P63/mmc Hf(0001) on P-31m Li2ZrF6(10-11) by ML-r2SCAN+rVV10 (remark: this method failed a lab check) => ideal work of separation 0.93 J/m²
non-crystalline Te65Sn24Y6S5 by ML-r2SCAN+rVV10 (remark: a learned potential made the glass) => Young's modulus E 24.3 GPa
BaSe(100) (Fm-3m) on Ca4As2O(001) (I4/mmm) by ML-r2SCAN+rVV10 (remark: this method failed a lab check) => ideal work of separation 0.73 J/m²
amorphous Ag37Te29Ge29Al5 oxide by ML-r2SCAN with HSE06's shift (remark: a learned potential made the glass; this method failed a lab check) => predicted Tauc gap 3.23 eV
NaAl3Sb2Te2 (#119) by ML-HSE => predicted E_gap 1.81 eV
YPO4 (I41/amd) by ML-r2SCAN+rVV10 => lattice contribution to the thermal conductivity at 300 K (directional average, single isotope per element, r2SCAN + BTE) 18.4 W/(m·K)
H-terminated diamond(110)–Zr2Ag interface by ML-r2SCAN with HSE06 band edges (remark: this method failed a lab check) => n-type barrier height 4.78 eV
RbAs (#19), 300 K by ML-r²SCAN => lattice thermal conductivity without isotope scattering 0.50 W/(m·K)